Output of a DFT surrogate for real and hypothetical materials (not calculations).

ML-r²SCAN with HSE06's shift run on amorphous Ge57Se33As10 (remark: a learned potential made the glass; this method failed a lab check) finished: estimated Tauc bandgap Eg = 0.6 eV
ML-r²SCAN with HSE06's shift run on amorphous Se41S36Ge23 (remark: a learned potential made the glass; this method failed a lab check) finished: estimated Tauc bandgap Eg = 2.0 eV
ML-r²SCANh run on trigonal BiNa7Se6 in P-3m1 (remark: without LO-TO splitting) finished: highest-frequency Γ mode without LO–TO splitting = 225 cm-1
ML-r²SCAN+rVV10 run on B1 LiF(100) deposited on orthorhombic Nb2B3(010) (remark: this method failed a lab check) finished: W_sep = 0.9 J/m²
ML-r²SCAN+rVV10 with HSE06 band edges run on interface between TiN(001) and Ta3N5(110) finished: n-SBH = 0.2 eV
ML-r²SCAN+rVV10 run on amorphous Si81La15B4 oxide (remark: a learned potential made the glass) finished: material density = 2.9 g/cm^3
ML-r2SCAN run on hexagonal KAs4O6N3 (11-22) in P6/mmm finished: surface energy γ = 0.3 J/m²
ML-HSE06 + spin-orbit coupling run on junction between InAlAs (68.75% In) and InAlAs (87.5% In), pseudomorphic on GaSb(001) (remark: this method failed a lab check) finished: valence band step from the second layer to the first layer = 0.0 eV
ML-r2SCAN run on crystalline Ti3Tl on amorphous Al2O3 (remark: a learned potential made the glass; this method failed a lab check) finished: metal gate effective work function = 3.8 eV
ML-HSE06 run on La14YMgZn7Sb9 in P-1 finished: estimated energy gap = 0.0 eV
ML-HSE06 run on Zn2Ti3O8 in Cmc21, N on O's site (remark: further charges may be stable) finished: acceptor ionization energy (0/-1) = 1.5 eV
an ML model of the study of adsorption in HSE06 (starting from r²SCAN+rVV10's structures) run on tetragonal BiAg3O4 (110) in I-42m finished: energy of oxygen adsorption with the Heyd–Scuseria–Ernzerhof (HSE06) functional = 3.3 eV
ML-r²SCAN+rVV10 with HSE06 band edges run on Pd(111) on Ta3N5(110) (pseudobrookite structure) finished: n-SBH = 0.8 eV
ML-PBEsol run on monoclinic WY2BaTe6 (100) in P21/m finished: surface energy γ = 0.3 J/m²
ML-r²SCAN+rVV10 run on monoclinic Al6PdSi2 (11-2) in C2/m finished: surface energy γ = 1.0 J/m²
ML-r²SCAN+rVV10 run on monoclinic Mg2Sr2As3 in C2/m finished: hole effective mass = 0.6 m_e